Estimated by a model fitted to DFT

With surrogate r²SCAN+rVV10, we obtain for Ir(100) covered by TbHg(100) a work of separation of 4.8 J/m².

With surrogate r²SCAN+rVV10, we obtain for ThTe(110) covered by Pd$_{3}$S(001) a work of separation of 3.3 J/m².

With surrogate r²SCAN+rVV10, we obtain for AlAs(111)A covered by BaS$_{3}$(101) a work of separation of 0.7 J/m².

Calculations on AlGaAs$_{2}$(100) [zincblende (110)] covered by SiSe$_{2}$(010) with surrogate r²SCAN+rVV10 yield a work of separation of 0.2 J/m².

With surrogate r²SCAN+rVV10, we obtain for Na(111) covered by Pb(100) a work of separation of 0.9 J/m².

With surrogate r²SCAN+rVV10, we obtain for Al(001) on Mo2C(101) (ζ-Fe2N structure) (remark: this method has passed no lab check, and failed one on pairs that react) a work of separation of 3.7 J/m².

Calculations on SrBi$_{2}$Ta$_{2}$O$_{9}$(100) covered by Zr(0001) with surrogate r²SCAN+rVV10 (remark: this method failed a lab check: work of separation) yield a work of separation of 4.7 J/m².

With surrogate r²SCAN+rVV10, we obtain for BaSe(100) covered by InPO$_{4}$(011) a work of separation of 0.9 J/m².

Calculations on Mo(110) on cubic perovskite-type SrMoO$_{3}$(110) with surrogate r²SCAN+rVV10 (remark: this method has passed no lab check, and failed one on pairs that react) yield a work of separation of 2.9 J/m².

Calculations on TmAu(100) covered by Cu(100) with surrogate r²SCAN+rVV10 yield a work of separation of 3.1 J/m².

With surrogate r²SCAN+rVV10, we obtain for ScPd$_{3}$(111) covered by LaMg(110) a work of separation of 2.8 J/m².

Calculations on bcc W(100) covered by LaSe(100) with surrogate r²SCAN+rVV10 yield a work of separation of 2.3 J/m².